Estimated by a model fitted to DFT

film of CoPt(100) on Pd₇Se₂(001) | ML-predicted r2SCAN+rVV10 | ideal work of separation 3.31 J m⁻²
film of WC(101̄0) on Nb₃Se₄(101̄0) | ML-predicted r2SCAN+rVV10 | ideal work of separation 2.05 J m⁻²
Pnnm Zr2Se(110) on Fm-3m TbN(100) | ML-predicted r2SCAN+rVV10 (remark: this method failed a lab check: work of separation) | ideal work of separation 2.31 J m⁻²
film of NbTe₄(100) on LaP(100) | ML-predicted r2SCAN+rVV10 (remark: this method failed a lab check: work of separation) | ideal work of separation 0.68 J m⁻²